Estimates for ideal, clean interfaces

cubic CoSi2(111)/orthorhombic TlF(100) interface by ML-predicted r2SCAN+rVV10 (remark: this method failed a lab check: work of separation) => work of separation 0.55 J/m²
Ce(111) on a NaF(001) (rock salt structure) substrate by ML-predicted r2SCAN+rVV10 (remark: this method failed a lab check: a work of adhesion's change between two substrates) => work of separation 0.48 J/m²